{"formula": "BeBH4", "sg": "C2/m", "xc": "ML-r2SCAN meta-GGA", "distance to the next valence band [eV]": 0.590}
{"formula": "V2CoBe2Si", "sg": "Cmcm", "xc": "ML-r2SCAN meta-GGA", "hydrostatic bulk modulus [GPa]": 187}